BaRh2Sn4S6 (Pbca), (100) surface, from the bulk band edges
functional: ML-r2SCAN meta-GGA
ionisation energy: 4.96 eV

Al0.4375Ga0.5625Sb/Ga0.375Al0.625As0.875P0.125 on GaSb(001)
functional: ML-HSE06 + SOC
remark: this method failed a lab check
conduction-band offset (Ga$_{0.375}$Al$_{0.625}$As$_{0.875}$P$_{0.125}$ minus Al$_{0.4375}$Ga$_{0.5625}$Sb): -0.58 eV

Al$_{0.53}$Si$_{0.29}$Zr$_{0.18}$O$_{1.73}$ glass
functional: ML-r²SCAN with HSE06's shift
remark: a learned potential made the glass; this method failed a lab check
estimated band gap energy by the Tauc method: 5.66 eV

amorphous Hf41Al37Zr13Sr9 oxynitride with 44% N
functional: ML-r²SCAN+rVV10
remark: a learned potential made the glass
volumetric mass density: 6.62 g cm⁻³

Mo3N20 (I41/amd)
functional: ML-DFT (PBEsol)
formation energy per atom: 0.16 eV/atom

Cs2Au2Cd (Immm)
functional: ML-r²SCAN+rVV10
estimated energy gap: 0.00 eV

Ca3Ir on amorphous SiO2
functional: ML-r2SCAN meta-GGA
remark: a learned potential made the glass; this method failed a lab check
effective work function: 2.98 eV

ZrO(NO3)2 (C2/c)
functional: ML-r²SCAN+rVV10
effective mass of holes: 8.6 m_0

amorphous Ni95Lu5 oxide
functional: ML-r²SCAN+rVV10
remark: a learned potential made the glass
volumetric mass density: 6.20 g cm⁻³

AsI$_{2}$RbSr$_{2}$ (001) (Pmmn, no. 59)
functional: ML-r2SCAN meta-GGA
surface energy σ: 0.14 J m⁻²

Ac$_{4}$AlFe$_{2}$GaO$_{12}$ (P2$_{1}$, no. 4), temperature: 300
functional: ML-r2SCAN meta-GGA
directionally averaged lattice thermal conductivity κ$_{l}$ at room temperature for a monoisotopic composition (Peierls–Boltzmann equation, r2SCAN): 2.70 W/mK

monoclinic MoRb4S5 (#4), strontium incorporated on the rubidium sublattice, growth conditions giving the lowest defect formation energy
functional: ML-r²SCAN+rVV10 with HSE06 band edges
remark: further charges may be stable
formation energy (E$_{F}$ = E$_{g}$/2): 0.04 eV

bilayer CdAlBr4
functional: ML-r²SCAN+rVV10
remark: this method failed a lab check
W$_{sep}$: 0.174 J m⁻²

Te$_{0.49}$Se$_{0.26}$Si$_{0.25}$ glass
functional: ML-r²SCAN+rVV10
remark: a learned potential made the glass
E-modulus: 14.1 GPa

Sb$_{2}$S$_{3}$(100) on a Sr$_{2}$SnS$_{4}$(100) substrate
functional: ML-r²SCAN+rVV10 with HSE06 band edges
valence-band offset (Sb$_{2}$S$_{3}$ minus Sr$_{2}$SnS$_{4}$): 0.40 eV

NaSbO$_{3}$/CaHfO$_{3}$ heterojunction on a (001) SrTiO$_{3}$ substrate
functional: an ML model of a dielectric-dependent hybrid + SOC
remark: this method failed a lab check
valence-band offset (NaSbO$_{3}$ minus CaHfO$_{3}$): -0.59 eV